Calculated results with some random noise added

Calculations on a pair made of substitutional Ga on the Al site and substitutional Mg on the Al site in theta-Al2O3 with approximate HSE yield a binding energy of the complex (isolated defects minus complex) for (Ga_Al–Mg_Al)^{+} from Ga_Al^{0} + Mg_Al^{+} of -0.25 eV. With approximate HSE, we obtain for a pair made of substitutional La on the Zr site and substitutional N on the O site in ordered Hf0.5Zr0.5O2 (Pc) (atomically ordered alloy) (remark: the host may rearrange around La_Zr–N_O(+6); La_Zr–N_O(+6) may not be converged; La_Zr–N_O(+4) has rearranged away from the named sites; La_Zr–N_O(+4) may not be converged) a (6+/4+) transition level above the valence band of 0.47 eV. With approximate HSE, we obtain for a pair made of substitutional Ga on the Si site and an O interstitial in 4H-CSi (P63mc) a binding energy of the complex (isolated defects minus complex) for neutral defects of 1.55 eV. Calculations on a pair made of substitutional C on the Ga site and substitutional C on the Ga site in wurtzite GaN with approximate HSE yield a binding energy of the complex (isolated defects minus complex) for (C_Ga–C_Ga)^{0} from C_Ga^{+} + C_Ga^{+} + 2 e⁻ of 2.5 eV.